TbBO₃ (Pnma)
functional: ML-r2SCAN
ion-clamped dielectric constant: 3.44

a-Tm₀.₈Sc₀.₂O₁.₅/GaN
functional: ML-r2SCAN with hybrid band edges
remark: a learned potential made the glass; this method failed a lab check; 4f levels left out
barrier height for electrons going from GaN to Tm₀.₈Sc₀.₂O₁.₅: 1.46 eV

ZnTe (110)–Be₄B interface
functional: ML-r2SCAN with HSE06 band edges
remark: this method failed a lab check
barrier height Φ_Bn: 0.77 eV

RbRhSeS (R3m), neutral Rb monovacancy (V_Rb), μ_Rb at the Rb-rich limit
functional: ML-r2SCAN
energy of formation: 2.24 eV

Ti₃Ta gate on a-HfO₂, with 2 interfacial O atoms per nm²
functional: ML-r2SCAN
remark: a learned potential made the glass
work of separation with slabs frozen at the interface geometry: 4.00 J/m^2

amorphous Si57Zr43 oxide
functional: ML-r2SCAN+rVV10
remark: a learned potential made the glass
formation energy relative to the pure elements: -3.22 eV/atom

CrWN2 (P-3m1), (10-10) surface
functional: ML-r2SCAN
γ_surf: 2.53 J/m^2

Si₂ON₂ (Cmc2₁), substitutional P on the Si site (P_Si)
functional: ML-r2SCAN with HSE06 band edges
remark: further charges may be stable
ε(1−/0) − E_v: 4.89 eV

PrMgGe (Pnma), (210) surface
functional: ML-BEEF-vdW, on RPBE's structures
CO adsorption energy (BEEF-vdW): -0.95 eV

Ga2S3 (R3m), neutral S vacancy, S-rich
functional: ML-r2SCAN+rVV10
energy of formation: 1.73 eV

Mg5Si2Sb2 (Cmce), (001) surface
functional: an ML model of the study of adsorption in HSE06+D4 (starting from r2SCAN's structures)
ΔE_H* (HSE06+D4): 0.02 eV

non-crystalline Ge₁₈As₂₂Se₆₀
functional: an ML model of a learned potential
mass density (ρ): 4.07 g cm⁻³

(311)-oriented TaC₂ surface (Fddd)
functional: ML-r2SCAN
WF: 4.10 eV

Mo3Re2C (P4132), (221) surface
functional: ML-r2SCAN
WF: 4.27 eV

Re (0001) on CaMoO₄ (001)
functional: ML-r2SCAN+rVV10 with HSE06 band edges
barrier height Φ_Bn: 0.76 eV

(111)-oriented Zn₆Cd₂GaBi₃F₂₈ surface (Pmma)
functional: ML-r2SCAN
ionization potential: 7.87 eV

Ba12SrAu6 (R-3)
functional: ML-r2SCAN
plasma frequency: 1.40 eV

non-crystalline (Al₂O₃)₀.₅₇(Y₂O₃)₀.₄₃
functional: ML-r2SCAN+rVV10
remark: a learned potential made the glass
Young's modulus E: 124 GPa

(311)-oriented Cu₂₇OS₂₆ surface (F4̄3m)
functional: ML-r2SCAN
γ_surf: 0.55 J/m^2

Y6Mn7V2Bi2B7 (R3m)
functional: ML-r2SCAN
electrical resistivity at 300 K: 123 μΩ cm

4H-SiC (0001)–LaOs₂ interface
functional: ML-r2SCAN with HSE06 band edges
remark: this method failed a lab check
barrier height Φ_Bn: 0.98 eV

largely disordered Cd on amorphous ZrO2
functional: ML-r2SCAN
remark: a learned potential made the glass; this method failed a lab check
effective work function: 3.88 eV

non-crystalline Ga₁₉Ge₅₂Se₉S₂₀
functional: ML-r2SCAN with HSE06's shift
remark: a learned potential made the glass; this method failed a lab check
estimated Tauc gap: 0.75 eV

K (110) on corundum-type Al₂O₃ (011̄2)
functional: ML-r2SCAN+rVV10 with HSE06 band edges
barrier height Φ_Bn: 2.75 eV